Learned estimates of DFT results for real and hypothetical materials (not calculations)

With ML-r2SCAN+rVV10, we obtain for Ta(110) on Sc2Si2O7(110) (thortveitite structure) (remark: this method failed a lab check) a work of separation W_sep of 1.62 J/m2.
Calculations on the interface between Y (0001) and C (111) (diamond structure) with ML-r2SCAN+rVV10 (remark: this method failed a lab check) yield a work of separation W_sep of 2.60 J/m2.
With ML-r2SCAN+rVV10, we obtain for Ga(010) on PtSi(111) (MnP structure) (remark: this method failed a lab check) a work of separation W_sep of 2.18 J/m2.
With ML-r2SCAN+rVV10, we obtain for In(101) on Pt-ended PtCoO2(0001) (delafossite structure) (remark: this method failed a lab check) a work of separation W_sep of 4.05 J/m2.